Estimates, from a fitted model

# ML-estimated bulk modulus [GPa]; ML-estimated thermal conductivity [W m⁻¹ K⁻¹]; ML-estimated formation enthalpy [eV/atom]
VGe2 (P6422) 136 11.0 -0.17
CrO<sub>4</sub>S 61 6.0 -1.83
CuGa<sub>4</sub>Ge<sub>2</sub>Sm<sub>2</sub> 82 14.9 -0.61
Cd2Si 63 7.4 0.02
Mg2B3 123 93 -0.19
Mn<sub>3</sub>Se<sub>8</sub>V<sub>2</sub> 39.2 1.91 -0.77
NdMnAsO0.93F0.07 75 4.40 -2.06
Al1.2Pt2.8 235 17.4 -0.84
CGeO<sub>7</sub>Y<sub>2</sub> 138 2.47 -2.87
Zr2.86N3.27O0.73 220 6.5 -2.13
As<sub>2</sub>Er<sub>2</sub>Lu<sub>2</sub>S<sub>8</sub>Te<sub>3</sub> 46.7 1.04 -1.32
OSe<sub>8</sub> 14.5 0.99 -0.08
HYbP2O7 65 3.38 -2.72
CaSb<sub>2</sub>Sn 42.0 9.6 -0.52
BaNb<sub>4</sub>O<sub>11</sub> 141 1.72 -2.99
BaNiIrGe 73 8.4 -0.49
CrTi 139 33.2 -0.04
In<sub>0.4582</sub>Al<sub>0.0809</sub>Nb<sub>3</sub>Te<sub>4</sub> 72 1.45 -0.53
CoS<sub>4</sub>Sb<sub>2</sub> (Pnma) 33.1 1.38 -0.36
Ca1.63Mg0.987Fe0.01Mn0.002C1.371O6 95 3.55 -2.64
Al<sub>2</sub>Ge<sub>2</sub>La<sub>3</sub> 66 2.22 -0.77
Be4Si1.9Sn0.1O9H2 (Cmc21) 76 5.8 -2.73
BLa<sub>2</sub>Zr<sub>4</sub> 68 2.58 -0.27
HgSe<sub>0.9</sub>S<sub>0.1</sub> 56 0.66 -0.23